| Formula | Symmetry | Functional | Energy separation between the two lowest conduction bands [eV] |
|---|---|---|---|
| ordered Ba0.8Sr0.2ZrO3 | R-3m | ML-DFT (r2SCAN) | 0.0 |